Calculated results with some random noise added

{"formula": "ZnTe", "sg": "F-43m", "case": "Li migration by the vacancy mechanism, zinc-blende, on Zn's site, paired with a vacancy of Zn, charge -3", "xc": "approximate r2SCAN", "remark": "The guest and the vacancy have formal charges of one sign, so they may repel, and be kept together only by the definition", "migration barrier (in all three dimensions) [eV]": 1.47}
{"formula": "orthorhombic YF3", "sg": "Pnma", "case": "calcium hopping between interstitial positions, orthorhombic, q = +2", "xc": "approximate r2SCAN", "migration barrier (along [0 1 0]) [eV]": 0.94}
{"formula": "tetragonal ZrSiO4", "sg": "I41/amd", "case": "cobalt hopping between interstitial positions, zircon-type, q = +1, unpaired electrons: 2", "xc": "approximate r2SCAN", "remark": "By the program's test, r2SCAN's top is a crossing of two electronic states, and not a smooth saddle", "migration barrier (along [0 0 1]) [eV]": 1.03}